Machine-learning estimates, not calculations

Cu<sub>2</sub>ZnSnS<sub>4</sub> (100) (I-4) with a Ta<sub>2</sub>Se (001) (P4/nmm) overlayer by ML-estimated r2SCAN+rVV10 (remark: this method failed a lab check: work of separation) → ideal work of separation (W<sub>sep</sub>) 0.2 J/m^2
IrO<sub>2</sub> (101)/Ag (111) interface by ML-estimated r2SCAN+rVV10 (remark: this method has passed no lab check, and failed one on pairs that react) → separation work 1.5 J/m^2